Calculated results with some random noise added

| formula | symmetry | case | functional | remark | migration barrier in all three dimensions [eV] |
|---|---|---|---|---|---|
| zincblende zinc telluride | #216 | Mn diffusing interstitially, singly positive, unpaired electrons: 4 | approximate r2SCAN meta-GGA | - | 0.68 |
| diamond-cubic carbon | #227 | N–vacancy pair moving on the C sublattice, singly negative, unpaired electrons: 2 | approximate r2SCAN meta-GGA | If the spin changes on the way, to 0 unpaired electrons, the barrier in r2SCAN could be as low as 5.76 eV; If the spin changes on the way, to 0 unpaired electrons, the barrier in HSE06 could be as low as 6.05 eV, or lower if opposite spins part | 6.26 |